Estimated by a model fitted to DFT

Crystal, Case, Method, Remark, "0/-1 level, VBM-referenced [eV]"
litharge-type SnO, K_Sn-Sr_Sn pair, estimated HSE06, shallow levels aren't counted, 0.22